Values estimated by a neural network.

We ran ML-r2SCAN on the (111) surface of BaCrAuS3 in Pnma and found that its surface energy γ is 0.56 J/m2.
We ran ML-r2SCAN+rVV10 on a (10-17)-oriented surface of rhombohedral AlSnTe2 in #166 and found that its work function Φ is 4.37 eV.
We ran ML-r2SCAN+rVV10 on monoclinic Pt8PSe7 in #12 (remark: without LO-TO splitting) and found that its top zone-centre optical mode is 372 cm-1.
We ran ML-r2SCAN on a (11-20)-oriented surface of hexagonal BaPtSi in #187 and found that its work function Φ is 2.96 eV.
We ran ML-r2SCAN on trigonal La2Cu4SiAg2P in #164 and found that its rigidity modulus is 35.2 GPa.
We ran ML-HSE06+SOC on the In0.0625Al0.6875Ga0.25Sb/Al0.875Ga0.125Sb heterojunction (substrate: InP(001)) (remark: this method failed a lab check) and found that its E_c(Al0.875Ga0.125Sb) - E_c(In0.0625Al0.6875Ga0.25Sb) is -0.04 eV.
We ran ML-r2SCAN+rVV10 on monoclinic MnScSe3 in #12 and found that its predicted energy band gap is 0.00 eV.
When single-layer InSe in contact with VTe2 is calculated with ML-r2SCAN+rVV10 with HSE06 band edges (remark: this method failed a lab check), the electron injection barrier is 0.78 eV.
When In0.1875Ga0.8125As0.625Sb0.375/InP0.625Sb0.375 on In0.375Al0.625As(110) is calculated with ML-HSE06+SOC (remark: this method failed a lab check), the E_v(In0.1875Ga0.8125As0.625Sb0.375) - E_v(InP0.625Sb0.375) is -0.07 eV.
We ran ML-r2SCAN on an IrZr/amorphous HfSiO4 stack, with 2 O/nm² at the interface (remark: a learned potential made the glass; this method failed a lab check) and found that its effective work function (EWF) is 4.14 eV.
When AgIr in P63/mmc is calculated with ML-r2SCAN, the heat of formation is 0.21 eV/atom.
We ran ML-r2SCAN on a film of ZrOs2 on GaP(100) and found that its interface energy per unit area is 0.37 J/m2.
When tetragonal Ag2GaBiSe4 in #82 is calculated with ML-r2SCAN, the low-frequency dielectric constant is 15.3.
When bilayer CaThCl6 is calculated with ML-r2SCAN+rVV10 (remark: this method failed a lab check), the energy per unit area required to separate the layers is 0.347 J/m2.
When a-La0.6Hf0.32Zr0.08O1.174N0.351 is calculated with ML-r2SCAN+rVV10 (remark: a learned potential made the glass), the elastic modulus (E) is 95 GPa.
We ran ML-r2SCAN+U, with HSE06's ε∞ on Na3MgFe2(PO4)3 in C2/c and found that its low-frequency dielectric constant is 9.6.